Estimated by a model fitted to DFT

* Hf (0001) deposited on ZnIn2Se4 (100): surrogate r²SCAN+rVV10 (remark: this method failed a lab check: work of separation) interfacial work of separation 2.15 J m⁻²
* ScBO3 (10-14) deposited on tetragonal BaTiO3 (210): surrogate r²SCAN+rVV10 interfacial work of separation 1.12 J m⁻²
* CaTi2O4 (001) deposited on B (01-12): surrogate r²SCAN+rVV10 (remark: this method failed a lab check: work of separation) interfacial work of separation 2.23 J m⁻²
* Nb3Si2 (100) deposited on monoclinic ZrO2 (11-1): surrogate r²SCAN+rVV10 (remark: this method failed a lab check: work of separation) interfacial work of separation 2.07 J m⁻²